Predictions of a model fitted to DFT for known or invented materials (not simulated directly):

Hg0.3125Mg0.6875S/GaAs0.8125P0.1875 on GaAs(001)
functional: ML-HSE06 + spin-orbit coupling
remark: this method failed a lab check
barrier height for holes going from Hg$_{0.3125}$Mg$_{0.6875}$S to GaAs$_{0.8125}$P$_{0.1875}$: -1.55 eV

Hf$_5$VCo$_4$ (space group P4/mmm)
functional: ML-r2SCAN meta-GGA
formation energy per atom: -0.30 eV atom⁻¹